Approximate values from a learned model (not calculations).

Ac4O5Se [P-3m1] by ML-DD-RSH-CAM with spin-orbit coupling => estimated band gap Eg 4.21 eV
Pa2CsFrTe6 [I-4, #82] by ML-HSE06 => estimated band gap Eg 1.21 eV
Ta2Sn2O7 [P41212, #92] by ML-GW (G0W0 from r2SCAN) => estimated band gap Eg 3.44 eV
Ba2GeSi3O10 [P21, #4] by ML-HSE06 => estimated band gap Eg 6.15 eV